# A fitted model's guesses (not simulated directly)

| Compound | Space group | Method | Remark | Result |
|---|---|---|---|---|
| amorphous HfSiO₄ covered by Ta₃Co | - | ML-r2SCAN meta-GGA | a learned potential made the glass; this method failed a lab check | effective metal work function 4.14 eV |
| Zn₂₁NiIn₂Te₂₄ | Pm | ML-HSE06 hybrid DFT | - | estimated energy gap 0.76 eV |
| VCr6Mn2 | C2/m | ML-r2SCAN meta-GGA | - | ρ(300 K) 32.4 micro-ohm cm |
| amorphous Si41Sr34Ti25 oxynitride with 13% N | - | ML-r2SCAN+rVV10 | a learned potential made the glass | ρ 3.60 g/cc |